Properties predicted by machine learning (not calculations)

When Fe7Ga3 in C2/m is calculated with ML-r²SCAN, the smallest intraband plasma frequency is 4.7 eV.